# A fitted model's guesses for real and hypothetical materials

Calculations on CsCl-type TbMg (110) deposited on rhombohedral InF3 (10-14) with ML-r2SCAN+rVV10 (remark: this method failed a lab check) yield a work of separation per unit area of 3.9 J/m^2.
Calculations on Cu5O4(AsO4)2 (P-1) with ML-DFT-r2SCAN yield an estimated band gap of 0.2 eV.
Calculations on non-crystalline 43.9Al2O3·50.4SiO2·5.8TiO2 with ML-DFT-r2SCAN (remark: a learned potential made the glass) yield an energy of formation per atom of -3.0 eV per atom.
Calculations on the (120) surface of orthorhombic ScFe4Si2 (Pnnm) with ML-RPBE yield a H adsorption energy (RPBE) of -0.7 eV.
With ML-HSE06+SOC, we obtain for the InAlAs (In content 6.25%)/GaAs heterojunction on a (001) InP substrate (remark: this method failed a lab check) a conduction band offset ΔE_c (positive if lower in the first layer) of -0.4 eV.
With ML-r2SCAN+rVV10 with HSE06 band edges, we obtain for the Rh (111)–X1 oxyorthosilicate-type La2SiO5 (100) interface an E_c − E_F at the interface of 3.2 eV.
With ML-r2SCAN+U, we obtain for the (10-12) surface of Mg3Sr6O11 (P-3m1) (from the bulk band edges) an E_vac − E_VBM of 3.5 eV.
With ML-DFT-r2SCAN, we obtain for Li5SbSe5 (C2/c) a K_0 of 29 GPa.
With ML-DFT-r2SCAN, we obtain for Cu2NbO3(PO4) (Cm) a formation enthalpy of -2.0 eV per atom.
With ML-r2SCAN+rVV10, we obtain for orthorhombic CdSiSbP (I2_12_12_1) an electron effective mass m* of 0.22 m0.
Calculations on triclinic CsRbMg7Te8 (P1) with ML-DFT-r2SCAN yield an average LTC at room temperature excluding isotope scattering, from r2SCAN Boltzmann transport calculations of 0.6 W/(m·K).
Calculations on monoclinic KLa2NbS6 (P2_1/c) with ML-DFT-HSE06 yield a static k value of 29.
Calculations on CaAl2 (Fd-3m) with ML-DFT-r2SCAN yield a ρ(300 K) of 11 μΩ cm.
With ML-DFT-r2SCAN, we obtain for monoclinic Al4Ge3C2N6 (P2/m) (temperature: 300 K) an isotopically pure lattice thermal conductivity of 86 W/(m·K).
With ML-DFT-r2SCAN, we obtain for the (114) surface of tetragonal Ca8Ti7SiO24 (I4/m) a surface formation energy of 1.3 J/m^2.
With ML-HSE06+SOC, we obtain for the ZnMgS (Zn content 6.25%)/HgZnTe (Hg content 6.25%) heterojunction on a (001) Zn0.625Cd0.375Se substrate (remark: this method failed a lab check) a conduction band offset ΔE_c (positive if lower in the first layer) of 0.1 eV.
With ML-r2SCAN+rVV10 with HSE06 band edges, we obtain for Fd-3m Si(110) on P-4m2 InGaP2(100) [zincblende (110)] a valence band offset ΔE_v (positive if lower in the substrate) of 0.2 eV.
With ML-HSE06+SOC, we obtain for the MgZnO (Mg content 31.25%)/AlGaN (Al content 18.75%) heterojunction on a (0001) Al0.5625Ga0.4375N substrate (remark: this method failed a lab check) a conduction band offset ΔE_c (positive if lower in the first layer) of 0.2 eV.
With ML-DFT-HSE06, we obtain for rhombohedral Sn3TeS8 (R-3m) an estimated band gap of 1.0 eV.
Calculations on orthorhombic Sr3BP3O12 (Ibca) with ML-DFT-r2SCAN yield a formation enthalpy of -3.0 eV per atom.
Calculations on monolayer ZrSe2 on Au(111) with ML-r2SCAN+rVV10 yield a work of separation without relaxation of 0.7 J/m^2.
Calculations on CaAl2 on InAlP2(110) with ML-r2SCAN with HSE06 band edges (remark: this method failed a lab check) yield an E_c − E_F at the interface of 0.9 eV.
Calculations on B in Ir at 400 K with ML-DFT-r2SCAN yield a Gibbs free energy of grain boundary segregation of -1.7 eV.
With ML-DFT-r2SCAN, we obtain for orthorhombic Mn2MoN3 (Imm2) a formation enthalpy of -0.5 eV per atom.
With ML-r2SCAN+rVV10, we obtain for Rb2MgGeO4 (Fddd) an average LTC at room temperature excluding isotope scattering, from r2SCAN Boltzmann transport calculations of 1.4 W/(m·K).
Calculations on non-crystalline Ga18Si63Te19 with ML-DFT-r2SCAN (remark: a learned potential made the glass) yield a static dielectric constant of 16.
With ML-DFT-r2SCAN, we obtain for the (010) surface of Rb2MgH4 (Pnma) (from the bulk band edges) an E_vac − E_VBM of 5.1 eV.
With ML-r2SCAN+rVV10, we obtain for triclinic Ge3Te4 (P-1) a K_0 of 24 GPa.
Calculations on a-Al2O3 with a HfAl metal gate with ML-DFT-r2SCAN (remark: a learned potential made the glass) yield an ideal work of separation with unrelaxed surfaces of 2.2 J/m^2.
Calculations on 1L-SnS2 in contact with Pt3Sn (111) with ML-r2SCAN+rVV10 yield a work of separation without relaxation of 1.3 J/m^2.
Calculations on cubic Ag7AsS6 (P2_13) with ML-r2SCAN+rVV10 yield a formation enthalpy of -0.1 eV per atom.
Calculations on SbBi2 (P42/nmc) with ML-DFT-r2SCAN yield an estimated band gap of 0.0 eV.